Predictions of a model fitted to DFT for materials that may not exist (not simulated directly).

[ML-r2SCAN+rVV10 with HSE06 band edges] Bi₄O₇(010)/BaSiO₃(001) heterostructure: valence band step from BaSiO₃ to Bi₄O₇ = 1.25 eV
[ML-HSE06] Ag₂O₃F [Imma, No. 74]: predicted band gap = 0.07 eV
[ML-r2SCAN+rVV10 with HSE06 band edges] Rb₂PtS₂(001)/Ca₄P₂O(110) heterostructure: valence band step from Ca₄P₂O to Rb₂PtS₂ = -1.19 eV
[ML-r2SCAN] In₃Co₂ glass (remark: a learned potential made the glass): energy of formation = 0.27 eV/atom
[ML-r2SCAN+rVV10 with HSE06 band edges] Fm-3m SrTe(100) on Pnma SnSe(100), fit 2: valence band step from SnSe to SrTe = -0.21 eV
[ML-BEEF-vdW, on RPBE's structures] YIrPb(112̄1) [P6̄2m, No. 189]: CO adsorption energy (BEEF-vdW) = -1.98 eV
[ML-r2SCAN] amorphous Zr–Ta–Al–Lu–O (18.3 at.% Zr, 9.2 at.% Ta, 2.6 at.% Al, 2.6 at.% Lu and 67.3 at.% O) (remark: a learned potential made the glass): low-frequency dielectric constant = 20.4
[ML-HSE06] ZnNi₃B₄O₁₀ [P1, No. 1]: high-frequency dielectric constant = 3.21
[ML-r2SCAN+U] Tl₂CrF₆ [Pmma, No. 51]: rigidity modulus = 11.3 GPa
[ML-r2SCAN+U] MgCoO₂(101̄4) [R3̄m, No. 166]: ionisation energy = 4.41 eV
[an ML model of the study of adsorption in HSE06 (starting from r2SCAN's structures)] RaTe (radium telluride) [Fm3̄m, No. 225], (110) face: E_ads of CO (HSE06) = -0.18 eV
[ML-r2SCAN with hybrid band edges] amorphous Hf₀.₅Mg₀.₅O₁.₀₉N₀.₂₇/single-layer MoS₂ stack (remark: a learned potential made the glass; this method failed a lab check): conduction band offset (Hf₀.₅Mg₀.₅O₁.₀₉N₀.₂₇ relative to MoS₂) = 2.68 eV
[ML-HSE06] Ac₄Si₂BiO₈Cl [P2₁/m, No. 11]: predicted band gap = 2.46 eV
[ML-r2SCAN] Mg₇Ni₂Sc₂ [Immm, No. 71]: plasma frequency ωp = 3.76 eV
[ML-r2SCAN+rVV10 with HSE06 band edges] NbPd₃(001) contact to triclinic HfZrO₄(001) [baddeleyite (001)] (remark: this method failed a lab check): n-type barrier height = 1.21 eV
[ML-r2SCAN with HSE06 band edges] Cr2O3 [Immm], interstitial O (remark: further charges may be stable): (+/0) charge transition level above the VBM = 0.77 eV
[ML-r2SCAN] C₆H₄N₂S₄ [P2₁/c, No. 14]: direction-averaged phonon thermal conductivity of the isotopically pure crystal at 300 K from the Boltzmann transport equation with r2SCAN = 1.48 W/m·K
[ML-r2SCAN+rVV10] NiBeF₄(011̄2) [P3₁21, No. 152]: ionisation energy = 8.12 eV
[ML-r2SCAN+D3] amorphous TaGaGeSeS (atomic ratio Ta:Ga:Ge:Se:S = 8:7:35:22:28) (remark: a learned potential made the glass): ΔEf = -0.34 eV/atom
[ML-r2SCAN] GaN(101̄0)/Ho interface: interfacial energy per unit area (γ_int) = -2.87 J/m2
[ML-r2SCAN+rVV10 with HSE06 band edges] P6/mmm NdGa2(10-12) on I-42d MgGeAs2(110) (remark: this method failed a lab check; 4f levels left out): n-type barrier height = 0.65 eV
[ML-r2SCAN+rVV10] Cu₃Au(111) on OsB₂(210) (remark: this method failed a lab check): work of separation (WoS) = 2.87 J/m2
[ML-r2SCAN] Sr₂MgNpO₆ [P2₁/c, No. 14]: effective mass of holes = 22.1 m_e
[ML-r2SCAN+U] VBr₂·2H₂O [C2/m, No. 12] (remark: without LO-TO splitting): maximum zone-center phonon frequency (no LO-TO splitting) = 3594 1/cm
[ML-r2SCAN] Tl₈Si₃GeS₁₂(001) [P2₁, No. 4]: surface energy σ = 0.14 J/m2
[ML-r2SCAN with HSE06's shift] amorphous Hf–La–Ti–Y–O (12.8 at.% Hf, 10.3 at.% La, 9.6 at.% Ti, 2.8 at.% Y and 64.5 at.% O) (remark: a learned potential made the glass; this method failed a lab check): predicted band gap energy by the Tauc method = 4.54 eV
[ML-HSE06] Na₂CrCo₁₃WO₂₀ [I4̄, No. 82]: predicted band gap = 2.19 eV
[ML-r2SCAN] KNi₂In₉(213̄0) [P6/mmm, No. 191]: electron work function = 3.78 eV
[an ML model of a learned potential] amorphous SiSbTeSe (atomic ratio Si:Sb:Te:Se = 7:13:38:42): mass density = 4.95 g/cc
[an ML model of a dielectric-dependent hybrid + spin-orbit coupling] β-AlGaO₃/β-Al₁.₅Ga₀.₅O₃ heterojunction, coherently strained to (010)-oriented β-Ga₂O₃ (remark: this method failed a lab check): valence band step from β-Al₁.₅Ga₀.₅O₃ to β-AlGaO₃ = 0.13 eV
[ML-r2SCAN with HSE06's shift] amorphous Ti–Ta–Y–O (14.7 at.% Ti, 12.8 at.% Ta, 4.5 at.% Y and 68.1 at.% O) (remark: a learned potential made the glass; this method failed a lab check): predicted band gap energy by the Tauc method = 4.27 eV
[ML-r2SCAN] amorphous Ga–Zn–Sn–O (21.2 at.% Ga, 16.5 at.% Zn, 4.7 at.% Sn and 57.6 at.% O) (remark: a learned potential made the glass): low-frequency dielectric constant = 12.5